These notes report only estimates from a machine-learned model of what the named methods would give, not calculations or measurements. Some random noise has been added.

The entry for the Zn_i defect sitting between the V₃Ge film and the Ge (110) surface (remark: an idealized interface) records the estimated r2SCAN interface segregation energy as -2.0 eV.
The stepwise interstitial binding energy that estimated HSE06 assigns to one Ta atom in an interstitial position attached to a monovacancy with two In substituted in its first shell in diamond cubic Si (Fd-3m) (remark: all defects neutral) is 1.8 eV.
The entry for the Cu_i–W_i center in cuprite Cu2O records the estimated HSE06 binding energy (neutral defects, energy cost of separating the pair) as 1.20 eV.
At the estimated r2SCAN level, the interfacial dopant segregation energy for an interface between Fe₃Si and SiGe (110) containing the O interstitial (remark: an idealized interface) is -1.51 eV.
Checked the estimated r²SCAN+rVV10 relaxed separation energy per unit area for an overlayer of Cu (001) on TiSi-ended Ti₅Si₃ (0001) with H impurities at 6.3e14 cm⁻² at the buried interface (remark: this method has passed no lab check, and failed one on pairs that react) and got 2.6 J m-2.
The entry for a layer of Ag (111) on a substrate of HfSi (111) with an amount of F equivalent to 0.77 ML sandwiched between them (remark: not checked against measurements) records the estimated r2SCAN work of adhesion (energy per area to part the interface into relaxed surfaces, leaving the impurity where the energy is lower) as 0.4 J m-2.
At the estimated r²SCAN+rVV10 level, the interfacial work of separation for the W (110)/NbO (110) interface after the addition of O at a coverage of 3/4 ML (remark: this method has passed no lab check, and failed one on pairs that react) is 2.1 J m-2.
We report the estimated HSE06 pairing energy (neutral defects, energy cost of separating the pair) for a complex of W at the Ga position and H in an interstitial position in CuAu-I ordered InGaAs2 (#115, ordered alloy) as 1.1 eV.
For the dopant segregation energy for the Tl/Si (001) interface with Mg at a site normally held by Si (remark: an idealized interface), the estimated r2SCAN value is -2.82 eV.
Here the association energy (neutral pair from neutral constituents, > 0 is attractive) for a Si–Cd defect pair (Si_{O}–Cd_{In}) in bixbyite In₂O₃ (Ia3̄) is given by estimated HSE06 as 2.5 eV.
Density functional theory with estimated r2SCAN puts the interfacial work of separation (both surfaces relaxed, impurity retained by the one that binds it more strongly) for a layer of Co (0001) on a substrate of Ti-ended PbTiO₃ (100) with 12.2 P atoms per square nanometre sandwiched between them (remark: not checked against measurements) at 0.4 J m-2.
In the case of the interface between W (110) and WO₂ (111) containing S at a coverage of 2/3 ML (remark: not checked against measurements), the film-substrate work of separation (including relaxation, with the impurity remaining on the surface where it is more stable) from estimated r2SCAN is 0.4 J m-2.
The estimated r2SCAN result for the relaxed separation work of the W (110)/TiSi-ended Ti₅Si₃ (101̄1) interface after the addition of Al impurities at 4.9e14 cm⁻² (remark: not checked against measurements) is 3.4 J m-2.
Here the association energy for neutral defects (isolated defects minus complex) for the complex formed by a Se substitutional on As and an Al substitutional on Ga (SeAs–AlGa) in GaAs (gallium arsenide) is given by estimated HSE06 as 0.6 eV.
At the estimated HSE06 level, the binding energy (positive if they attract) (between neutral defects) for a Re-for-Hf substitution complexed with an interstitial Ta atom (Re_Hf–Taᵢ) in ordered Hf₀.₅Zr₀.₅O₂ (Pc, ordered alloy structure) is 6.30 eV.
Next is the Ir (001)/Y₂O₃ (110) interface after the addition of 8.8 atoms of H per square nanometre (remark: this method failed a lab check: a work of adhesion's change between two substrates), where estimated r²SCAN+rVV10 puts the relaxed work of adhesion at about 1.5 J m-2.
